Formula & Space group & Method & Bulk elastic modulus [GPa] \\
\hline
Cs2U(O2)F5 & P1 & ML-r2SCAN+rVV10 & 26.0 \\
Mg3NiSe4 & Pm-3m, #221 & ML-r2SCAN & 73 \\